Surrogate-model predictions

{"compound": "hexagonal Ta5N6(0001) with a hexagonal CoSn(0001) overlayer", "method": "ML-estimated r2SCAN+rVV10", "work of separation [J/m²]": 3.41}